# Approximate values from a learned model for materials that may not exist (not first-principles results)

## SrLaZn3WSn2 (Pnma)
ML-r2SCAN results
K0: 67 GPa

## Fd-3m ZnRh2O4(100) on Pm-3m SrTiO3(110)
ML-r2SCAN+rVV10 with HSE06 band edges results
band offset VBM(ZnRh2O4) − VBM(SrTiO3): 1.00 eV

## LaOF(100) on TiNiSn(110), fit 2
ML-r2SCAN+rVV10 with HSE06 band edges results
band offset VBM(LaOF) − VBM(TiNiSn): -3.72 eV

## non-crystalline Ga–Ge–S (7 at.% Ga, 25 at.% Ge and 68 at.% S)
ML-HSE06 results
remark: a learned potential made the glass
estimated band gap excluding tail states: 2.90 eV

## non-crystalline SiBZrYOx (Si:B:Zr:Y = 50:27:17:6)
ML-r2SCAN results
remark: a learned potential made the glass
dielectric constant κ (static): 6.25

## orthorhombic Fe2NiSi3 (Cmmm)
ML-r2SCAN results
rigidity modulus: 85 GPa

## tetragonal MgSc2Se4 (I-42d), V_Sc center
ML-HSE06 results
remark: further charges may be stable
acceptor ionization energy (0/-): 0.47 eV

## non-crystalline AlBSiNbOx (Al:B:Si:Nb = 50:25:18:7)
ML-r2SCAN+rVV10 results
remark: a learned potential made the glass
per-atom formation energy: -2.95 eV/atom

## LuFeSi (Pnma)
ML-r2SCAN results
rigidity modulus: 66 GPa

## HfO2 with a crystalline Zn3NbC4 overlayer
ML-r2SCAN results
remark: a learned potential made the glass; this method failed a lab check
effective workfunction Φ_eff: 3.87 eV

## hexagonal Te3Sr3Ca (P63/m)
ML-r2SCAN results
K0: 27.5 GPa

## (010) orthorhombic La4N3F surface (Cmmm)
ML-r2SCAN+rVV10 results
work function: 2.23 eV